Machine-learning estimates, not calculations

Fd-3m ScNi2(111) on P6/mmm MgB2(0001); surrogate r2SCAN+rVV10; work of separation 4.83 J/m²
P6/mmm ThIr5(0001) on P63/mmc Ta3AlC2(0001); surrogate r2SCAN+rVV10; work of separation 6.65 J/m²